According to ML-r²SCAN, Cu<sub>15</sub>Ag<sub>14</sub>MoO<sub>24</sub> (P6<sub>3</sub>/m) has a bulk modulus of 113 GPa.

According to ML-r²SCAN, Li<sub>4</sub>InP<sub>2</sub> (10-17) (R-3m) has a surface energy of 0.5 J/m².

According to ML-r²SCAN+rVV10 with HSE06 band edges, the trigonal Si<sub>3</sub>N<sub>4</sub>(10-10)/cubic GaP(110) interface, coincidence cell 2 has a valence offset (film less substrate) of -1.3 eV.

According to ML-r²SCAN, from the Fermi surface, PdSn<sub>2</sub> (Fm-3m) has a mean plasma frequency of 6.4 eV.

At the ML-r²SCAN level, K<sub>4</sub>RhO<sub>4</sub> (C2/m) shows a bulk modulus of 38 GPa.

At the ML-HSE level, HgSi<sub>4</sub>N<sub>2</sub>F<sub>4</sub>Br<sub>2</sub> (P-1) shows a predicted band gap of 2.7 eV.

At the ML-r²SCAN+rVV10 level, Ba<sub>2</sub>In<sub>3</sub>Sn<sub>3</sub>Bi<sub>3</sub>P<sub>3</sub> (I-4m2) shows a shear modulus of 18 GPa.

At the ML-r²SCAN with HSE06 band edges level, SiGe(001) contacted by Hf<sub>3</sub>Si<sub>2</sub> (remark: this method failed a lab check) shows an electron barrier of 0.5 eV.

At the ML model of the study of a defect (r²SCAN, against HSE06's band edges, with one trapped carrier's self-interaction removed) level, an aluminum-for-magnesium substitution in Mg<sub>2</sub>SeS (Pmc2<sub>1</sub>) (remark: further charges may be stable) shows a defect's formation energy in mid-gap, under the growth that favours it of -0.5 eV.

According to ML-r²SCAN, the a-SiO<sub>2</sub>/a-HfO<sub>2</sub> heterostructure with a ternary oxide interlayer of 75 cation% Dy and 25 cation% Ra (remark: a learned potential made the glass; this method failed a lab check; the HfO2 is largely crystalline) has a threshold shift of -0.60 V.

According to ML-r²SCAN, dilute-limit Cr incorporation in elemental magnesium (Im-3m) has a heat of solution from its element of 0.7 eV.

According to ML-r²SCAN+rVV10, C18H16F2N4 (I41/acd) has an energy of formation of -0.1 eV per atom.